ML-r2SCAN gives La3Ru4Ga4 (space group I-43m) a bulk over shear modulus of 3.0.
ML-r2SCAN predicts that orthorhombic Sn2VGe (space group Cmcm) has a bulk over shear modulus of 1.7.
ML-r2SCAN+rVV10 predicts that orthorhombic La14Ac2Te21Se3 (space group Fddd) has a bulk over shear modulus of 2.2.
ML-r2SCAN predicts that orthorhombic Pd5BaSi2 (space group Immm) has a bulk over shear modulus of 2.4.
ML-r2SCAN predicts that Ti2ZrPt9 (space group P4/mmm) has a bulk over shear modulus of 2.2.
ML-r2SCAN predicts that monoclinic Pd11Mn5 (space group Cm) has a bulk over shear modulus of 2.7.
ML-r2SCAN predicts that tetragonal Ni5Sc4Sr (space group P4/mmm) has a bulk over shear modulus of 2.2.
ML-r2SCAN predicts that tetragonal PtFeSr (space group P4/nmm) has a bulk over shear modulus of 2.3.
ML-r2SCAN gives Ba4Mg3Pd13 (space group P-3m1) a bulk over shear modulus of 3.0.
ML-r2SCAN predicts that rhombohedral Ag2Pt7Ca3 (space group R-3m) has a bulk over shear modulus of 2.6.
ML-r2SCAN gives monoclinic Sr2RbCsSb2 (space group P2_1/c) a bulk over shear modulus of 2.4.
ML-r2SCAN+rVV10 gives monoclinic C6H6BrClKNO3S (space group P2_1/c) a bulk over shear modulus of 2.3.
ML-r2SCAN+U predicts that ZnMnIn4O8 (space group F-43m) has a bulk over shear modulus of 2.8.
ML-r2SCAN gives Ca5Te3 (space group P63/mcm) a bulk over shear modulus of 1.6.
ML-r2SCAN+rVV10 gives Ca4As2Se (space group Amm2) a bulk over shear modulus of 1.6.
ML-r2SCAN+rVV10 gives cubic Mo4AlCuTe8 (space group F-43m) a bulk over shear modulus of 2.1.
ML-r2SCAN predicts that tetragonal Pd3CuTi4 (space group P4mm) has a bulk over shear modulus of 2.9.
ML-r2SCAN predicts that tetragonal Sc7SiGeC5 (space group I-4) has a bulk over shear modulus of 1.5.
ML-r2SCAN gives orthorhombic IrScLa (space group Pnma) a bulk over shear modulus of 4.3.
ML-r2SCAN predicts that tetragonal RhCo4Hf5 (space group P4/mmm) has a bulk over shear modulus of 2.1.
ML-r2SCAN predicts that TiIrZn4 (space group P6/mmm) has a bulk over shear modulus of 2.0.
ML-r2SCAN gives tetragonal InMn2Zr3 (space group P4/mmm) a bulk over shear modulus of 2.0.
ML-r2SCAN gives tetragonal Sc18Ge16Te21Se3 (space group I4/m) a bulk over shear modulus of 1.5.
ML-r2SCAN gives orthorhombic MgTi3B4 (space group Pmmm) a bulk over shear modulus of 1.07.